hexagonal N1 Pb1 Zr2 in P63/mmc, (10-11) surface / ML-DFT (r2SCAN) / surface energy per unit area: 1.27 J/m^2
monoclinic C3 Ge4 Nb2 Zr7 in C2/m / ML-revTPSS / estimated E_gap: 0.00 eV
Li2NpHgI8 in P-1 / ML-r2SCAN+rVV10 / estimated E_gap: 0.98 eV
amorphous Fe47B43Ca10 oxynitride with 50% N / ML-r2SCAN+rVV10 (remark: a learned potential made the glass) / Young's modulus (Y): 92 GPa
hexagonal CsCdBr3, In_Cd / ML-hybrid DFT (HSE06) (remark: further charges may be stable) / (1+/0) donor level above the valence band: 2.89 eV
tetragonal Ir3Si(001) contact on β-Ba2TiO4(010), coincidence cell 3 / ML-r2SCAN+rVV10 with HSE06 band edges (remark: this method failed a lab check) / Ec − EF at the interface: 3.05 eV
YRh3Si2 in P6/mmm, neutral Rh vacancy, Rh-rich / ML-DFT (r2SCAN) / energy of formation: 2.53 eV
orthorhombic Na1 Sb1 Sn1 Zn1 in P212121, Va_Zn migration, ion charge: 2, path: the easiest / ML-HSE06 on a learned potential's paths / migration energy: 0.82 eV